A fitted model's guesses for possibly hypothetical materials (not calculations)

formula & symmetry & system & theory & remark & result \\
\hline
La$_5$Mo$_2$O$_{12}$ & C2 & migration of the lanthanum vacancy, ion charge: 3, path: the easiest & ML-HSE06 on a learned potential's paths & - & migration barrier 2.27 eV \\
CdSiIBr2Cl2 & P4nc & - & ML-r2SCAN+rVV10 & without LO-TO splitting & highest zone-center phonon 525 cm-1 \\
La4NTeSe2 & Cmcm & (021) surface & an ML model of the study of adsorption in HSE06+D4 (starting from r2SCAN's structures) & - & adsorption energy of Cl by HSE06+D4 -3.16 eV \\
SnNbO3F & P422 & (211) surface & ML-r2SCAN+rVV10 & - & ionization potential 6.37 eV \\
LiI·2H$_2$O & P-1 & neutral point defect V$_{\mathrm{O}}$, O-rich & ML-r2SCAN & - & formation energy 3.37 eV \\
Lu$_2$Ti$_4$O$_{11}$ & C2/c & point defect Nb$_{\mathrm{Ti}}$, in the growth that favours it most & ML-r2SCAN with HSE06 band edges & further charges may be stable & formation energy with Fermi level in mid gap -0.48 eV \\
CaZn$_3$As$_2$ & C2/m & - & ML-r2SCAN & - & estimated band gap 0.15 eV \\
amorphous Al39Si39Hf22 oxynitride with 20% N & - & - & ML-r2SCAN+rVV10 & a learned potential made the glass & formation energy -2.79 eV/atom \\
MgPTe$_3$(40-1) surface & C2/m & - & ML-r2SCAN+rVV10 & - & ionization potential 5.46 eV \\
amorphous B0.8Hf0.2O1.37N0.15 on GaN & - & - & ML-r2SCAN with hybrid band edges & a learned potential made the glass; this method failed a lab check & electron barrier 3.62 eV \\
MgHgSi2P4 & I-4 & - & ML-r2SCAN & - & mean linear thermal expansion at 300 K 5.1 ppm/K \\
a-B$_{0.7}$Si$_{0.3}$N$_{1.1}$/4H-SiC & - & - & ML-r2SCAN with hybrid band edges & a learned potential made the glass; this method failed a lab check & electron barrier 1.98 eV \\
Ba$_3$HfGe$_6$ & Cmcm & - & ML-r2SCAN+rVV10, quasi-harmonic to first order & - & mean linear thermal expansion at 300 K by r2SCAN 15.0 10⁻⁶/K \\
Pd3AgAu4 & C2/m & - & ML-r2SCAN & - & formation energy -0.09 eV/atom \\
interface of In$_x$Ga$_{1-x}$N (x = 0.125) with Al$_x$Ga$_{1-x}$N (x = 0.6875), coherently strained to (0001)-oriented GaN & - & - & ML-HSE06 + SOC & this method failed a lab check & electron barrier from the first layer into the second 1.19 eV \\
KLiGdF5 & P21/c & F vacancy & ML-r2SCAN with HSE06 band edges & further charges may be stable & transition level above valence band (0/-1) 8.30 eV \\
SrHCl (001)/Li$_2$CeP$_2$ (0001) & - & - & ML-r2SCAN+rVV10 & this method failed a lab check & work of separation 0.37 J/m² \\
a-Si$_{0.39}$Mg$_{0.26}$La$_{0.26}$Sc$_{0.09}$O$_{0.782}$N$_{0.522}$ & - & - & ML-HSE06 & a learned potential made the glass & estimated gap with tail states 3.84 eV \\
interface of β-Al$_{0.25}$In$_{0.25}$Ga$_{1.5}$O$_3$ with β-(Al$_x$In$_{1-x}$)$_2$O$_3$ (x = 0.75), coherently strained to (−201)-oriented β-Al$_{1.5}$Ga$_{0.5}$O$_3$ & - & - & an ML model of a dielectric-dependent hybrid + SOC & this method failed a lab check & electron barrier from the first layer into the second 0.88 eV \\
Hf$_7$CrP$_2$Rh$_4$N$_2$ & P4$_1$32 & - & ML-r2SCAN & - & plasma frequency 1.67 eV \\
gadolinium indate & Pnma & - & ML-HSE06 & - & static dielectric constant 26.4 \\
NiRu$_6$Al$_5$ & Cmmm & - & ML-r2SCAN & - & plasma frequency 4.48 eV \\
Ga24AgSn7Pt32 & P4mm & - & ML-r2SCAN & - & shear modulus 46.7 GPa \\
a-Ge$_{13}$Sb$_5$Fe$_4$Te$_{78}$ & - & - & ML-r2SCAN & a learned potential made the glass & static dielectric constant 32.6 \\
amorphous Zn66As18Sb12Sn4 oxide & - & - & ML-r2SCAN+rVV10 & a learned potential made the glass & density 5.54 g/cm³ \\
amorphous Ta63Mg27Ni10 oxide & - & - & ML-r2SCAN+rVV10 & a learned potential made the glass & Young's modulus 103 GPa \\
Ba$_4$SnO$_6$ & R-3c & at 300 K & ML-r2SCAN & - & isotopically pure lattice thermal conductivity 2.53 W/(m K) \\
NaNb$_2$O$_4$ & Pbcm & - & ML-r2SCAN, from the Fermi surface & - & mean plasma frequency 1.65 eV \\
HfC (100)/GeAsSe (001) interface & - & - & ML-r2SCAN+rVV10 with HSE06 band edges & this method failed a lab check & electron barrier 0.63 eV \\
interface of In$_{0.3125}$Al$_{0.6875}$As$_{0.375}$P$_{0.625}$ with AlAs, coherently strained to (001)-oriented GaP & - & - & ML-HSE06 + SOC & this method failed a lab check & electron barrier from the first layer into the second -0.03 eV \\
Co6Ni2Ir & I4/mmm & - & ML-r2SCAN & - & shear modulus 99 GPa \\
Cs2S2O8 & P21/c & - & ML-r2SCAN+U & - & shear modulus 7.7 GPa \\